Formula, Symmetry, System, Functional, Remark, Result
junction between InₓAl₁₋ₓP (x = 0.8125) and HgₓZn₁₋ₓSe (x = 0.5) on InP(001), -, -, ML-HSE06 with spin–orbit coupling, this method failed a lab check, hole barrier from the first layer into the second -0.03 eV
Ca₂SeO₅, I4mm, -, ML-r²SCAN, -, electronic permittivity 2.98
Ti₂Cr₂I, P6₃/mmc, (0001) face, ML-r²SCAN, -, work function 3.89 eV
CdGaSbO5, C2/c, -, ML-r²SCAN, -, bulk modulus 140 GPa